Formula & Symmetry & Method & Result \\
\hline
LuTiSn4 & Amm2 & ML-r2SCAN & unscreened plasma energy of free electrons 3.44 eV \\
LaPdAl2 & Pmm2, #25 & ML-r2SCAN & width of hyperbolic range 0.000 eV \\